Values estimated by a neural network (not first-principles results)

- Zr₅Mn₃Zn₅Ru₂ (space group Pca2₁): ML-DFT-r2SCAN shear modulus 56 GPa
- a-(ZrO₂)₀.₆₄₉(SiO₂)₀.₃₀₄(P₂O₅)₀.₀₄₇: ML-DFT-r2SCAN (remark: a learned potential made the glass) static dielectric constant 13.4
- Au (111) on top of KBr (110): ML-r2SCAN+rVV10 with HSE06 band edges electron barrier 3.06 eV
- La3Au4Fe7 (space group C2/m), (001) surface: ML-DFT-r2SCAN work function 3.39 eV
- Ge/Al₀.₆₂₅Ga₀.₃₇₅As interface, pseudomorphic on AlAs₀.₄₃₇₅P₀.₅₆₂₅(001): ML-HSE06 + spin-orbit coupling (remark: this method failed a lab check) electron barrier from the first layer into the second -0.01 eV
- amorphous B2Si2O7 on InGaAs2: ML-r2SCAN with hybrid band edges (remark: a learned potential made the glass; this method failed a lab check) electron barrier 5.00 eV
- HfWN2 (space group C2/m): ML-DFT-r2SCAN estimated band gap 0.00 eV
- Fe₄Ag₅Sn₂Ir₆ (space group Amm2): ML-DFT-r2SCAN estimated band gap 0.00 eV
- V₂NO₂F₉ (space group P3̄m1): ML-DFT-r2SCAN static permittivity 4.98
- Mg₂FeHf₄Zn (space group Pbam): ML-DFT-HSE06 estimated band gap 0.00 eV
- YScBi14S24 (space group Immm): ML-r2SCAN+rVV10 estimated band gap 1.33 eV
- Nb3Ir on AlGaN2(10-10): ML-DFT-r2SCAN interface energy 1.51 J/m²
- Au3Pt on amorphous HfSiO4 with 7 O/nm² between them: ML-DFT-r2SCAN (remark: a learned potential made the glass; this method failed a lab check) effective work function 6.49 eV
- HfNi₂Si₂/AlN (101̄0) stack: ML-r2SCAN with HSE06 band edges (remark: this method failed a lab check) electron barrier 2.33 eV
- Sc (0001)/monolayer SnO contact: ML-r2SCAN+rVV10 with HSE06 band edges (remark: this method failed a lab check) electron barrier 1.61 eV
- Zn₂Si₄AgIr₃ (space group R3̄m): ML-DFT-r2SCAN estimated band gap 0.00 eV
- Mg3(BO3)2 (space group Pnnm), Ge on B's site, in the growth that favours it most: ML-r2SCAN with HSE06 band edges (remark: further charges may be stable) formation energy with Fermi level in mid gap 2.31 eV
- WCu₂S₄ homobilayer: ML-r2SCAN+rVV10 (remark: this method failed a lab check) work of separation 0.277 J/m²
- VSe₂Br₂ homobilayer: ML-r2SCAN+rVV10 (remark: this method failed a lab check) work of separation 0.229 J/m²
- AgSn₂ (space group I4/mcm), Sn vacancy diffusion, path: the easiest: ML-r2SCAN on a learned potential's paths migration barrier 0.25 eV
- W (space group Pm-3n), dilute Ta solute: ML-DFT-r2SCAN heat of solution from its element -0.14 eV
- TiGeO4 (space group I41/a), Ge on Ti's site, in the growth that favours it most: ML-r2SCAN with HSE06 band edges (remark: further charges may be stable) formation energy with Fermi level in mid gap 0.57 eV
- amorphous Sc0.9Be0.1O1.45 on GaN: ML-r2SCAN with hybrid band edges (remark: a learned potential made the glass; this method failed a lab check) electron barrier 1.77 eV
- cubic KBr (100) on an orthorhombic LaScO₃ (111) substrate: ML-r2SCAN+rVV10 with HSE06 band edges valence offset (film less substrate) -0.63 eV